Estimated by a model fitted to DFT

a Mo(111)/SnTe(100) junction was studied in ML-predicted r²SCAN+rVV10 (remark: this method failed a lab check: work of separation), where its interfacial work of separation equals 2.75 J m⁻².
Within ML-predicted r²SCAN+rVV10, R-3m Bi(0001) on P63/m Nb3S4(10-10) is found to have an interfacial work of separation of 0.96 J m⁻².
Within ML-predicted r²SCAN+rVV10, I41md NbP(001) on Pm-3n Nb3Ge(110) is found to have an interfacial work of separation of 4.45 J m⁻².
a SrNbO3(010)/SrHg(100) junction was studied in ML-predicted r²SCAN+rVV10, where its interfacial work of separation equals 2.04 J m⁻².